Estimated by a model fitted to DFT

With estimated HSE06, we obtain for Ge on the C sublattice immediately neighbouring Br at a site normally held by C in 4H-SiC (remark: shallow levels aren't counted) a (+2/+1) level measured from the valence band maximum of 1.94 eV.
With ML-estimated hybrid DFT (HSE06), we obtain for a complex of vanadium at an interstitial site and an O antisite on the Hf site in zircon-type hafnium(IV) silicate (remark: shallow levels aren't counted) a (1-/2-) level relative to the valence band maximum of 4.97 eV.
Calculations on interstitial Cr next to interstitial H in α-Al2O3 with ML-predicted HSE06 yield a binding energy (attraction positive) for Cr_i(+1) + H_i(+1) → Cr_i–H_i(+2) of -0.11 eV.
With ML-HSE06, we obtain for F at a site normally held by N immediately neighbouring substitutional Al on the B site in bulk hexagonal BN a binding energy (positive if they attract) (Al_B(0) + F_N(+2) → Al_B–F_N(+2)) of 1.43 eV.
Calculations on Ta at a site normally held by Ga with a vacancy left by a missing Ga atom as its nearest neighbour in β-Ga2O3 with ML-predicted HSE06 (remark: shallow levels aren't counted) yield a 0/-1 level relative to the VBM of 1.51 eV.
With ML-estimated HSE06, we obtain for Mg on Zr's site next to interstitial O in monoclinic ZrO2 in P21/c (remark: shallow levels aren't counted) a ε(0/-2) referenced to the valence band edge of 1.75 eV.
Calculations on As on Sn's site next to a vacancy of O in cassiterite (SnO2) with ML-HSE06 (remark: shallow levels aren't counted) yield a +3/+1 thermodynamic level (from VBM) of 1.63 eV.
Calculations on one N atom in an interstitial position and Al occupying one Ga site on neighbouring sites in crystalline InGaZnO4, with Ga and Zn ordered in rows with ML-predicted HSE06 (remark: shallow levels aren't counted) yield a position of the 0/-1 level above the VBM of 2.3 eV.
With surrogate HSE06, we obtain for P on Al's site next to Ti on Al's site in wurtzite AlN a complex binding energy for total charge +3 of -1 eV.
With ML-estimated r2SCAN, we obtain for interstitial N diffusion in AlAs in F-43m (zinc-blende, charge +2) a migration barrier of 1.66 eV.
With ML-HSE06, we obtain for a nearest-neighbor pair of Re in place of one In atom and a K atom occupying an In site in bixbyite In2O3 (remark: shallow levels aren't counted) a +1/0 level relative to the VBM of 2.49 eV.
With surrogate HSE06, we obtain for S on Ge's site next to interstitial O in diamond-cubic Ge (remark: shallow levels aren't counted) a E(+2/+1) − E_VBM of 0.28 eV.
With surrogate HSE06, we obtain for substitutional Nb on the Mo site in the first coordination shell of Te at a site normally held by S in 2H-MoS2 in P63/mmc a binding energy (positive if they attract) (Fermi level at the valence band's top) of 0 eV.
Calculations on Mg on the Hf sublattice immediately neighbouring the Fe_Hf substitutional defect in monoclinic HfO2 with ML-predicted HSE06 yield a binding energy associated with Fe_Hf(+1) + Mg_Hf(0) → Fe_Hf–Mg_Hf(+1) of 0.54 eV.
Calculations on Te occupying one As site in the first coordination shell of the Ge_In substitutional defect in In0.5Ga0.5As, with In and Ga in alternate (001) planes (the real alloy is mostly random) with ML-estimated HSE06 yield a binding energy when E_F lies at the conduction band's bottom of -0.44 eV.
With ML-estimated HSE06, we obtain for B substituting for In paired with a Re atom occupying an In site in zinc-blende InP in F-43m a complex binding energy with E_F at the conduction band's bottom of -0.02 eV.